The (110) facet of U5Ir3 [C2/m] was studied in an ML model of the study of adsorption in HSE06+D4 (starting from r²SCAN's structures), where its hydrogen adsorption energy E_ads at the HSE06-D4 level equals -0.8 eV.

Within ML-r²SCAN+rVV10, B8H17PbN3O7 [C2/m] is found to have a hole effective mass mp* of 3.1 mₑ.

Within ML-r2SCAN, ordered LaSc3Te0.75Se0.25S5 [C2/m] is found to have a directionally averaged lattice thermal conductivity κl at 300 K for a monoisotopic composition (Peierls–Boltzmann equation, r2SCAN) of 2.2 W m-1 K-1.

MgPtF4 [Pbca] was studied in ML-HSE06, where its estimated bandgap energy equals 3.4 eV.

A neutral C vacancy in Ho3ZnC [Pnma] (C-rich) was studied in ML-r2SCAN, where its formation energy E_f equals 1.1 eV.

Within ML-PBEsol, Er4Sc4NiRh3 [P6_3/mmc] is found to have a room-temperature resistivity of 136 uOhm cm.

Within ML-r2SCAN, GaRh on top of HfO2 (remark: a learned potential made the glass; this method failed a lab check) is found to have a gate electrode EWF of 4.2 eV.

Within ML-r2SCAN, Sr4Ir5Pd3Au33 [Cmmm] is found to have a bulk modulus K of 134 GPa.

Within ML-HSE06 with spin–orbit coupling, the junction between GaP0.375As0.625 and GaP0.0625As0.9375, coherently strained to (110)-oriented GaAs (remark: this method failed a lab check) is found to have a VBO (GaAs0.625P0.375 − GaAs0.9375P0.0625) of -0.1 eV.

Pbcn FeAl3Si2(001) on F-43m BP(111)B was studied in ML-r²SCAN+rVV10 with HSE06 band edges (remark: this method failed a lab check), where its Schottky barrier height for electrons equals 1.2 eV.

Within ML-r²SCAN with HSE06's shift, a-YScON (39.8 at.% Y, 8.2 at.% Sc, 12 at.% O and 40 at.% N) (remark: a learned potential made the glass; this method failed a lab check) is found to have an estimated Eg (Tauc) of 2.7 eV.

A chromium-for-molybdenum substitution in ordered MoSe0.5S1.5 [P3m1] was studied in ML-HSE06 (remark: further charges may be stable), where its trap level Et − Ev (0/−) equals 0.6 eV.

HfH2Se [R3m] was studied in ML-r2SCAN (remark: without LO-TO splitting), where its highest phonon wavenumber at q = 0 (without LO–TO splitting) equals 1353 cm-1.

BaY2Ni [P-3m1] was studied in ML-r2SCAN, where its bulk modulus K equals 25 GPa.

Within ML-r²SCAN+rVV10, Rb2BeSiSe4 [Fddd] is found to have an estimated bandgap energy of 2.9 eV.

Within ML-r²SCAN+rVV10 with HSE06 band edges, Al3Sc(111) on Ta2O5(100) (B-type pentoxide structure) is found to have a Schottky barrier height for electrons of 0.6 eV.

Cs2Au2ZrTe4 [C222] was studied in ML-r²SCAN and r²SCAN+rVV10, where its optical permittivity ε_opt equals 6.9.

Within ML-r²SCAN with hybrid band edges, a Ti0.7Ge0.3O1.71N0.19 gate dielectric on 4H-SiC (remark: a learned potential made the glass; this method failed a lab check) is found to have a CBO (Ti0.7Ge0.3O1.71N0.19 − 4H-SiC) of -0.1 eV.

LaSe3 [Imm2] was studied in ML-rev-vdW-DF2, where its estimated bandgap energy equals 0.1 eV.

VRe3C2 [I-42d] was studied in ML-r2SCAN, where its room-temperature resistivity equals 49 uOhm cm.

Within ML-r2SCAN, the (001) facet of LaBi2O4Cl [P4/mmm] is found to have an ionization energy of 7.0 eV.

a-Se-S-As-Si (34 at.% S, 21 at.% As and 8 at.% Si, balance Se) was studied in ML-r²SCAN+D3 (remark: a learned potential made the glass), where its formation energy per atom equals -0.1 eV/atom.

K2SiP2 [Ibam] was studied in ML-r²SCAN+rVV10 (remark: without LO-TO splitting), where its highest phonon wavenumber at q = 0 (without LO–TO splitting) equals 496 cm-1.

Within ML-r²SCAN with HSE06 band edges, interstitial Th in CaLuThB3N6 [P-1] (remark: further charges may be stable) is found to have a trap level Et − Ev (0/−) of 3.2 eV.